Estimates, from a fitted model

compound | ML-estimated band gap [eV]
Li2SeI6 | 1.40
SbSiCo | 0.55
K2Ge(AuSe2)2 | 2.22
CsZn0.92K0.08AsS4 | 2.68
Cu2PAgS4 | 2.44
AgScSiSe4 | 1.72
K0.1Rb0.9CaF3 | 10.84
Ba0.99Sr0.01F2 (Fm-3m, #225) | 10.54
Nd2Ti2Te2O13 | 3.39
Sn0.43In0.57Bi2Te4 | 0.25
ZnMg(SO4)2 | 7.32
K3Gd(AsSe4)2 | 1.64
Ca3Sm2O6 | 5.32
Se0.63Te0.37 (P3121, #152) | 1.10
Ba3Sn1.46Bi1.54Se8 | 1.32
ZrReO4 | 1.23